# Neural-network predictions for possibly hypothetical materials

CaZr0.5Ge0.5O3/Ba0.5Ca0.5HfO3 on NdScO3(001)
functional: an ML model of a dielectric-dependent hybrid + SOC
remark: this method failed a lab check
valence band lineup (CaZr0.5Ge0.5O3 measured from Ba0.5Ca0.5HfO3): 0.05 eV

β-Al0.25In0.25Ga1.5O3–β-(Al0.375Ga0.625)2O3 heterointerface, strained to β-Al0.25Ga1.75O3 (001)
functional: an ML model of a dielectric-dependent hybrid + SOC
remark: this method failed a lab check
valence band lineup (β-Al0.25In0.25Ga1.5O3 measured from β-Al0.75Ga1.25O3): 0.07 eV

Sr0.5Ca0.5SnO3–PbZr0.25Ti0.75O3 heterointerface, strained to LaAlO3 (001)
functional: an ML model of a dielectric-dependent hybrid + SOC
remark: this method failed a lab check
valence band lineup (Sr0.5Ca0.5SnO3 measured from PbZr0.25Ti0.75O3): -1.93 eV

KTa0.5Sb0.5O3–BiAl0.5Lu0.5O3 heterointerface, strained to GdScO3 (001)
functional: an ML model of a dielectric-dependent hybrid + SOC
remark: this method failed a lab check
valence band lineup (KTa0.5Sb0.5O3 measured from BiAl0.5Lu0.5O3): -0.97 eV

LaAlO3–LaGaO3 heterointerface, strained to BAlO3 (001)
functional: an ML model of a dielectric-dependent hybrid + SOC
remark: this method failed a lab check
valence band lineup (LaAlO3 measured from LaGaO3): 0.04 eV

PbHf0.75Sn0.25O3–SrZr0.5Hf0.5O3 heterointerface, strained to CaZrO3 (001)
functional: an ML model of a dielectric-dependent hybrid + SOC
remark: this method failed a lab check
valence band lineup (PbHf0.75Sn0.25O3 measured from SrZr0.5Hf0.5O3): 1.14 eV

β-(Al0.375Ga0.625)2O3–β-AlGaO3 heterointerface, strained to β-Al1.5In0.25Ga0.25O3 (010)
functional: an ML model of a dielectric-dependent hybrid + SOC
remark: this method failed a lab check
valence band lineup (β-Al0.75Ga1.25O3 measured from β-AlGaO3): 0.03 eV

Ba0.5Pb0.5TiO3–BaTiO3 heterointerface, strained to PbZrO3 (001)
functional: an ML model of a dielectric-dependent hybrid + SOC
remark: this method failed a lab check
valence band lineup (Ba0.5Pb0.5TiO3 measured from BaTiO3): 0.38 eV

BaSn0.5Ti0.5O3/YInO3 on PbZr0.75Sn0.25O3(001)
functional: an ML model of a dielectric-dependent hybrid + SOC
remark: this method failed a lab check
valence band lineup (BaSn0.5Ti0.5O3 measured from YInO3): -0.17 eV

β-Al0.75In0.5Ga0.75O3–β-Al0.25In0.25Ga1.5O3 heterointerface, strained to β-Al0.5Ga1.5O3 (001)
functional: an ML model of a dielectric-dependent hybrid + SOC
remark: this method failed a lab check
valence band lineup (β-Al0.75In0.5Ga0.75O3 measured from β-Al0.25In0.25Ga1.5O3): 0.11 eV

LaLu0.75Y0.25O3–SrSn0.5Ti0.5O3 heterointerface, strained to LaAl0.25Y0.75O3 (001)
functional: an ML model of a dielectric-dependent hybrid + SOC
remark: this method failed a lab check
valence band lineup (LaLu0.75Y0.25O3 measured from SrSn0.5Ti0.5O3): 0.48 eV

BaHf0.75Ti0.25O3/BaSnO3 on Sr0.5Pb0.5Zr0.5Ti0.5O3(001)
functional: an ML model of a dielectric-dependent hybrid + SOC
remark: this method failed a lab check
valence band lineup (BaHf0.75Ti0.25O3 measured from BaSnO3): 0.35 eV

β-Al1.5In0.5O3/β-Al0.75In0.25GaO3 on β-Al0.5Ga1.5O3(−201)
functional: an ML model of a dielectric-dependent hybrid + SOC
remark: this method failed a lab check
valence band lineup (β-Al1.5In0.5O3 measured from β-Al0.75In0.25GaO3): -0.08 eV

Ba0.5Ca0.5TiO3–Sr0.5Pb0.5Hf0.5Ti0.5O3 heterointerface, strained to KNbO3 (001)
functional: an ML model of a dielectric-dependent hybrid + SOC
remark: this method failed a lab check
valence band lineup (Ba0.5Ca0.5TiO3 measured from Sr0.5Pb0.5Hf0.5Ti0.5O3): -0.80 eV

PbSnO3–SrZr0.5Hf0.5O3 heterointerface, strained to SrTiO3 (001)
functional: an ML model of a dielectric-dependent hybrid + SOC
remark: this method failed a lab check
valence band lineup (PbSnO3 measured from SrZr0.5Hf0.5O3): 0.97 eV

Sr0.5Pb0.5SnO3–NaNbO3 heterointerface, strained to Ba0.5Sr0.5Hf0.75Ti0.25O3 (001)
functional: an ML model of a dielectric-dependent hybrid + SOC
remark: this method failed a lab check
valence band lineup (Sr0.5Pb0.5SnO3 measured from NaNbO3): 0.22 eV